Output of a DFT surrogate for known or invented materials.

amorphous La0.7Zr0.3O1.65 on InSb was studied in ML-r2SCAN with hybrid band edges (remark: a learned potential made the glass; this method failed a lab check), where its conduction-edge offset (insulator relative to the semiconductor) equals 3.21 eV.
Within ML-r2SCAN with hybrid band edges, amorphous Zr0.6Si0.4O2 on an InP substrate (remark: a learned potential made the glass; this method failed a lab check) is found to have a conduction-edge offset (insulator relative to the semiconductor) of 2.82 eV.
amorphous Si0.8Zr0.2O2 on 4H-SiC was studied in ML-r2SCAN with hybrid band edges (remark: a learned potential made the glass; this method failed a lab check), where its conduction-edge offset (insulator relative to the semiconductor) equals 2.38 eV.
Within ML-r2SCAN with hybrid band edges, amorphous Ta0.8Hf0.2O2.4 on a Ga2AsSb substrate (remark: a learned potential made the glass; this method failed a lab check) is found to have a conduction-edge offset (insulator relative to the semiconductor) of 1.69 eV.
Within ML-r2SCAN with hybrid band edges, amorphous Hf0.8Si0.2O1.45N0.36 on GaN (remark: a learned potential made the glass; this method failed a lab check) is found to have a conduction-edge offset (insulator relative to the semiconductor) of 1.74 eV.
Within ML-r2SCAN with hybrid band edges, amorphous Lu2O3 on a MoS2 monolayer substrate (remark: a learned potential made the glass; this method failed a lab check) is found to have a conduction-edge offset (insulator relative to the semiconductor) of 3.18 eV.
amorphous Al0.5Zn0.5O0.76N0.33 on a 4H-SiC substrate was studied in ML-r2SCAN with hybrid band edges (remark: a learned potential made the glass; this method failed a lab check), where its conduction-edge offset (insulator relative to the semiconductor) equals -0.66 eV.
Within ML-r2SCAN with hybrid band edges, amorphous Ta0.6Ti0.4O2.3 on monolayer WS2 (remark: a learned potential made the glass; this method failed a lab check) is found to have a conduction-edge offset (insulator relative to the semiconductor) of 0.39 eV.
amorphous P0.7Mg0.3O2.05 on a GaP substrate was studied in ML-r2SCAN with hybrid band edges (remark: a learned potential made the glass; this method failed a lab check), where its conduction-edge offset (insulator relative to the semiconductor) equals 3.56 eV.
amorphous Sr2La2O5 on a 4H-SiC substrate was studied in ML-r2SCAN with hybrid band edges (remark: a learned potential made the glass; this method failed a lab check), where its conduction-edge offset (insulator relative to the semiconductor) equals -0.38 eV.
amorphous Ge0.8Hf0.2O1.2 on a GaN substrate was studied in ML-r2SCAN with hybrid band edges (remark: a learned potential made the glass; this method failed a lab check), where its conduction-edge offset (insulator relative to the semiconductor) equals 1.17 eV.
Within ML-r2SCAN with hybrid band edges, amorphous Ge0.7Er0.3O1.85 on a GaN substrate (remark: a learned potential made the glass; this method failed a lab check; 4f levels left out) is found to have a conduction-edge offset (insulator relative to the semiconductor) of 1.18 eV.